Neural-network predictions for known or invented materials (not simulated directly).

At the ML-r²SCAN level, amorphous Al48Mg33Sr19 oxide (remark: a learned potential made the glass) shows a predicted band gap including tail states of 3.74 eV.
According to ML-r²SCAN, amorphous Si42Al41Sr17 oxynitride with 37% N (remark: a learned potential made the glass) has a predicted band gap including tail states of 3.24 eV.
According to ML-r²SCAN, amorphous Si₂₆.₅Y₉.₈Ta₁.₅O₄₃.₅N₁₈.₇ (remark: a learned potential made the glass) has a predicted band gap including tail states of 3.38 eV.
At the ML-r2SCAN+D3 level, amorphous Si18As8Se74 (remark: a learned potential made the glass) shows a predicted band gap excluding tail states of 1.95 eV.
At the ML-r2SCAN+D3 level, amorphous gallium-silicon (81 at.% Ga and 19 at.% Si) (remark: a learned potential made the glass) shows a predicted band gap excluding tail states of 1.78 eV.
According to ML-HSE06, amorphous Ge18Sb14Te38Se30 (remark: a learned potential made the glass) has a predicted band gap excluding tail states of 1.58 eV.
According to ML-HSE06, amorphous germanium-silicon-tellurium (14 at.% Ge, 6 at.% Si and 80 at.% Te) (remark: a learned potential made the glass) has a predicted band gap excluding tail states of 1.30 eV.
According to ML-r2SCAN+D3, amorphous gallium-antimony-tellurium (7 at.% Ga, 31 at.% Sb and 62 at.% Te) (remark: a learned potential made the glass) has a predicted band gap excluding tail states of 0.99 eV.
At the ML-HSE06 level, amorphous Sb86Al14 oxide (remark: a learned potential made the glass) shows a predicted band gap including tail states of 3.52 eV.
At the ML-HSE06 level, amorphous Si₁₉.₇Ta₁₀.₅Al₁.₆O₆₈.₂ (remark: a learned potential made the glass) shows a predicted band gap including tail states of 5.10 eV.
At the ML-r²SCAN level, amorphous Si₃₀.₂La₄.₇Y₁.₅O₅₁.₅N₁₂.₁ (remark: a learned potential made the glass) shows a predicted band gap including tail states of 3.60 eV.
At the ML-HSE06 level, amorphous Ge51Ta49 oxide (remark: a learned potential made the glass) shows a predicted band gap including tail states of 4.83 eV.
At the ML-r2SCAN+D3 level, amorphous silicon-arsenic-antimony-tellurium (9 at.% Si, 37 at.% As, 8 at.% Sb and 46 at.% Te) (remark: a learned potential made the glass) shows a predicted band gap excluding tail states of 1.12 eV.
According to ML-r2SCAN+D3, amorphous Sb6Si6S88 (remark: a learned potential made the glass) has a predicted band gap excluding tail states of 2.21 eV.
According to ML-r2SCAN+D3, amorphous silicon-arsenic-selenium-sulfur (5 at.% Si, 12 at.% As, 75 at.% Se and 8 at.% S) (remark: a learned potential made the glass) has a predicted band gap excluding tail states of 1.69 eV.
At the ML-HSE06 level, amorphous germanium-silicon-tellurium-selenium (30 at.% Ge, 15 at.% Si, 20 at.% Te and 35 at.% Se) (remark: a learned potential made the glass) shows a predicted band gap excluding tail states of 1.80 eV.
According to ML-HSE06, amorphous arsenic-sulfur (23 at.% As and 77 at.% S) (remark: a learned potential made the glass) has a predicted band gap excluding tail states of 2.87 eV.
According to ML-HSE06, amorphous La₂₁.₅Al₈.₈Si₅.₈Ti₂.₃O₆₁.₆ (remark: a learned potential made the glass) has a predicted band gap including tail states of 5.14 eV.
According to ML-r²SCAN, amorphous La40Si39Mg11Ti10 oxide (remark: a learned potential made the glass) has a predicted band gap including tail states of 3.72 eV.
At the ML-r2SCAN+D3 level, amorphous germanium-silicon-selenium (27 at.% Ge, 14 at.% Si and 59 at.% Se) (remark: a learned potential made the glass) shows a predicted band gap excluding tail states of 1.85 eV.
According to ML-HSE06, amorphous Si₂₄.₈Y₆.₈Mg₄.₃O₆₄.₁ (remark: a learned potential made the glass) has a predicted band gap including tail states of 5.78 eV.
According to ML-HSE06, amorphous Si₁₈.₁Sr₁₈.₁Ti₃.₁O₆₀.₆ (remark: a learned potential made the glass) has a predicted band gap including tail states of 4.80 eV.
According to ML-r2SCAN+D3, amorphous germanium-antimony-tellurium-selenium (60 at.% Ge, 9 at.% Sb, 12 at.% Te and 19 at.% Se) (remark: a learned potential made the glass) has a predicted band gap excluding tail states of 1.14 eV.
According to ML-r²SCAN, amorphous Si49Ti36Pm15 oxide (remark: a learned potential made the glass) has a predicted band gap including tail states of 3.24 eV.
According to ML-r²SCAN, amorphous Y46Ge39Ti8Al7 oxide (remark: a learned potential made the glass) has a predicted band gap including tail states of 3.75 eV.
At the ML-r2SCAN+D3 level, amorphous arsenic-antimony-tellurium (13 at.% As, 9 at.% Sb and 78 at.% Te) (remark: a learned potential made the glass) shows a predicted band gap excluding tail states of 0.86 eV.
At the ML-HSE06 level, amorphous Si₁₆.₂Al₁₂.₅La₈.₁O₆₃.₂ (remark: a learned potential made the glass) shows a predicted band gap including tail states of 5.64 eV.
According to ML-r²SCAN, amorphous Al53Y33As14 oxide (remark: a learned potential made the glass) has a predicted band gap including tail states of 4.00 eV.
At the ML-r²SCAN level, amorphous Si65Mg35 oxynitride with 21% N (remark: a learned potential made the glass) shows a predicted band gap including tail states of 3.54 eV.
At the ML-r²SCAN level, amorphous Si₂₉.₃Sr₆O₆₄.₇ (remark: a learned potential made the glass) shows a predicted band gap including tail states of 4.37 eV.
According to ML-HSE06, amorphous Si₂₇.₂La₆.₄Al₂.₁O₅₈.₅N₅.₈ (remark: a learned potential made the glass) has a predicted band gap including tail states of 4.99 eV.
At the ML-r²SCAN level, amorphous Si38Sc37Y25 oxide (remark: a learned potential made the glass) shows a predicted band gap including tail states of 4.40 eV.